Neural-network predictions for known or invented materials.

With ML-DFT-HSE06, we obtain for a native Sc interstitial (Sc_i) in tetragonal AgScTe2 (I-42d) (remark: further charges may be stable) a donor ionization energy (+1/0) of 0.4 eV.
Calculations on tetragonal BeHgSe2 (I-42d) (at a temperature of 300 K) with ML-DFT-r2SCAN yield a percentage contribution of tunneling to thermal conductivity of 9.
Calculations on LiZnIr (P4/nmm) with ML-DFT-r2SCAN yield a lowest plasmon energy of 13 eV.
Calculations on the triclinic AlInOTe3Zn(001) surface (P1) (from the bulk band edges) with ML-r2SCAN+rVV10 yield an electron affinity χ of 4.0 eV.